1. (110) Gd3Ga5O12 garnet surface: an ML model of the study of adsorption in HSE06+D4 (starting from r2SCAN's structures) energy of adsorption of OH from the D4-corrected HSE06 hybrid functional 0.09 eV
2. (111) cubic Ac2Mo2O7 surface (space group Fd-3m, #227): ML-RPBE hydrogen adsorption energy calculated with the RPBE functional -0.55 eV
3. (102) monoclinic LaPdScS3 surface (space group P2_1/m, #11): an ML model of the study of adsorption in HSE06+D4 (starting from r2SCAN's structures) E_ads(H) from HSE06+D4 -0.05 eV
4. (010) orthorhombic SePd surface (space group Cmcm, #63): ML-RPBE ΔE_ads(OH) at the RPBE level 1.07 eV